# Surrogate-model predictions for materials that may not exist (not simulated directly)

With ML-r2SCAN+rVV10 on a learned potential's paths, we obtain for interstitial Na diffusion in NaInTe2 in #122 (ion charge: 1, path: the easiest) a migration barrier of 0.2 eV.
Calculations on migration of the Ca vacancy in CaCu2O4 in #88 (ion charge: 2, path: the easiest) with ML-r2SCAN on a learned potential's paths yield a migration barrier of 1.7 eV.
Calculations on interstitial Ge diffusion in BaNi4Ge12 in #204 (path: the easiest) with ML-r2SCAN on a learned potential's paths yield a migration barrier of 0.3 eV.
Calculations on interstitial Be diffusion in Be2CdFeS4 in #121 (ion charge: 1, path: the easiest) with ML-HSE06 on a learned potential's paths yield a migration barrier of 0.8 eV.
Calculations on interstitial Ba diffusion in KBaP in #189 (ion charge: 3, path: the easiest) with ML-r2SCAN+rVV10 on a learned potential's paths yield a migration barrier of 0.4 eV.
With ML-r2SCAN on a learned potential's paths, we obtain for migration of the Fe vacancy in triiron silicide in #221 (path: the easiest) a migration barrier of 1.0 eV.
Calculations on migration of the Cu vacancy in Mn2In2Cu2S7 in #38 (path: the easiest) with ML-r2SCAN on a learned potential's paths yield a migration barrier of 0.9 eV.
Calculations on Cs migration by the interstitial mechanism in Cs2Li2PuO4 in C2/m (charge: 2, path: the easiest) with ML-HSE06 on a learned potential's paths yield a migration barrier of 0.2 eV.
With ML-r2SCAN on a learned potential's paths, we obtain for Cu migration by the interstitial mechanism in Cu2FeSiSe4 in I-42m (charge: 1, path: the easiest) a migration barrier of 0.2 eV.
With ML-r2SCAN on a learned potential's paths, we obtain for Ca migration by the vacancy mechanism in Ca3Hf7Ge3Pb2O25 in P1 (charge: 2, path: the easiest) a migration barrier of 2.6 eV.
With ML-r2SCAN on a learned potential's paths, we obtain for migration of the Sn vacancy in Ta3Sn3N in #227 (path: the easiest) a migration barrier of 0.7 eV.
Calculations on Ni migration by the interstitial mechanism in NiCd3Se4 in P-43m (charge: 2, path: the easiest) with ML-HSE06 on a learned potential's paths yield a migration barrier of 0.6 eV.